Estimates, from a fitted model

For each compound: ML-estimated band gap [electronvolts]; ML-estimated total thermal conductivity [W m⁻¹ K⁻¹]
Mg3As0.03N1.97: 2.8 8.9
Hg0.9H0.1O: 2.2 1.69
Sr6GaH3S4F4: 3.6 1.53
Mn4Nb1.96Ta0.04O9: 2.9 2.95
CuIn0.74Ga0.26Se2: 1.1 3.26
LaLi3Sb2: 0.57 2.43
Tb(AgTe)3: 0.60 0.423
RbCuBr0.12I2.88: 1.3 0.396